scandium molybdenum nitride (Sc4MoN4) [Cmcm, no. 63]
functional: ML-r2SCAN
shear modulus G: 141 GPa

CaGeN2 [Pbca], C on N's site
functional: an ML model of the study of a defect (r²SCAN, against HSE06's band edges)
remark: further charges may be stable
ΔHf of the defect at EF = E_VBM + Eg/2 in its most favorable growth limit: 2.54 eV

R-3m SrZrN2(10-14) on Pnma SnSe(100)
functional: ML-r²SCAN+rVV10
remark: this method failed a lab check
work of separation (WoS): 0.80 J m-2

GeW2O5S [Cc, no. 9]
functional: ML-r²SCANh
electronic part of the relative permittivity (εel): 6.61